SiCo5Sn6 (Immm) was studied in ML-r2SCAN, where its largest spin magnetic moment in an atom-centered sphere equals 0.83 μB.
K2MnFeO6 (P1) was studied in ML-r2SCAN+U, where its largest spin magnetic moment in an atom-centered sphere equals 3.26 μB.
Pt3IrO (Pm-3m) was studied in ML-r2SCAN, where its largest spin magnetic moment in an atom-centered sphere equals 0.38 μB.
Zr3Ti2Co2Sn5Ir4 (Cmmm) was studied in ML-r2SCAN, where its largest spin magnetic moment in an atom-centered sphere equals 1.14 μB.
CoBTeO6 (C2/c) was studied in ML-r2SCAN+U, where its largest spin magnetic moment in an atom-centered sphere equals 3.09 μB.
Within ML-r2SCAN, La2CuPt4Ga3 (P-4m2) is found to have a largest spin magnetic moment in an atom-centered sphere of 0.29 μB.
Within ML-r2SCAN+U, MgFe3Si2O8(OH) (P21/c) is found to have a largest spin magnetic moment in an atom-centered sphere of 3.93 μB.
Y2MnPd3Si4 (P-4m2) was studied in ML-r2SCAN, where its largest spin magnetic moment in an atom-centered sphere equals 3.47 μB.
Within ML-r2SCAN, Ga8NiCr2 (C2/m) is found to have a largest spin magnetic moment in an atom-centered sphere of 2.83 μB.
BaSrRuWO6 (F-43m) was studied in ML-r2SCAN+U, where its largest spin magnetic moment in an atom-centered sphere equals 0.79 μB.
Within ML-r2SCAN+U, TaV2O6 (C2/m) is found to have a largest spin magnetic moment in an atom-centered sphere of 1.39 μB.
Within ML-r2SCAN, Sr2Cr2OSe2F2 (I4/mmm) is found to have a largest spin magnetic moment in an atom-centered sphere of 3.09 μB.
Sr5Li7Cr6BiSe16 (P1) was studied in ML-r2SCAN, where its largest spin magnetic moment in an atom-centered sphere equals 3.43 μB.
Sc2MnAu3 (P63/mmc) was studied in ML-r2SCAN, where its largest spin magnetic moment in an atom-centered sphere equals 4.08 μB.
LiMnPd3Ru4Rh5 (F-43m) was studied in ML-r2SCAN, where its largest spin magnetic moment in an atom-centered sphere equals 3.80 μB.
MnCdZn3 (Cmcm) was studied in ML-r2SCAN, where its largest spin magnetic moment in an atom-centered sphere equals 3.83 μB.
NbV4Ru5 (P4/mmm) was studied in ML-r2SCAN, where its largest spin magnetic moment in an atom-centered sphere equals 0.68 μB.
Mn4Al2Cu (R-3m) was studied in ML-r2SCAN, where its largest spin magnetic moment in an atom-centered sphere equals 3.55 μB.
Within ML-r2SCAN, V3Mo6Ir2 (C2/m) is found to have a largest spin magnetic moment in an atom-centered sphere of 0.55 μB.
Within ML-r2SCAN, Cr5PtIr6 (Immm) is found to have a largest spin magnetic moment in an atom-centered sphere of 2.66 μB.
Within ML-r2SCAN, Ba3Ag2Fe2O5S2 (P-4m2) is found to have a largest spin magnetic moment in an atom-centered sphere of 3.63 μB.
KZrVF7 (P21/c) was studied in ML-r2SCAN+U+rVV10, where its largest spin magnetic moment in an atom-centered sphere equals 2.23 μB.
BaMnGa3NiRh (P-6m2) was studied in ML-r2SCAN, where its largest spin magnetic moment in an atom-centered sphere equals 3.70 μB.
Within ML-r2SCAN, MnPtSn (Pnma) is found to have a largest spin magnetic moment in an atom-centered sphere of 4.03 μB.
Within ML-r2SCAN+U, CoCrGe2O6 (C2/c) is found to have a largest spin magnetic moment in an atom-centered sphere of 2.62 μB.
Within ML-r2SCAN+rVV10, C6F3FeBr2O5 (C2/c) is found to have a largest spin magnetic moment in an atom-centered sphere of 3.78 μB.
La6MnIn2 (P-62m) was studied in ML-r2SCAN, where its largest spin magnetic moment in an atom-centered sphere equals 3.99 μB.
Nb2FeNi9 (P4/mmm) was studied in ML-r2SCAN, where its largest spin magnetic moment in an atom-centered sphere equals 3.32 μB.
Within ML-r2SCAN+U, AgCuNiF6 (P-31c) is found to have a largest spin magnetic moment in an atom-centered sphere of 1.63 μB.
MnCoTe2 (Pmn21) was studied in ML-r2SCAN, where its largest spin magnetic moment in an atom-centered sphere equals 3.96 μB.
Within ML-r2SCAN, Mn3Rh12Ag (P4/mmm) is found to have a largest spin magnetic moment in an atom-centered sphere of 3.70 μB.
Within ML-r2SCAN, Ti2Cr3Cu (R-3m) is found to have a largest spin magnetic moment in an atom-centered sphere of 1.46 μB.